Surrogate-model predictions for possibly hypothetical materials (not calculations).

| Compound | Space group | Functional | Mean lattice thermal conductivity with one isotope of each element at 300 K by the Boltzmann equation in r2SCAN [W/(m K)] |
|---|---|---|---|
| orthorhombic Mg<sub>14</sub>NiVO<sub>16</sub> | Pmmm, No. 47 | ML-r²SCAN | 35 |